Compound, Symmetry, System, Theory, Remark, Result
hexagonal PdVSi4, "P6222, No. 180", -, ML-r2SCAN, -, estimated energy band gap 0.00 eV
MoNb on amorphous HfO2 with 7 O/nm² between them, -, -, ML-r2SCAN, a learned potential made the glass, unrelaxed W_sep 3.01 J/m^2
TaSi2GeRh, F-43m, -, ML-r2SCAN, -, incompressibility 161 GPa
tetragonal thorium dioxide (ThO2), "P42/nmc, No. 137", "oxygen vacancy hopping, ion charge: -2, path: the easiest", ML-r2SCAN on a learned potential's paths, -, activation energy for migration 0.52 eV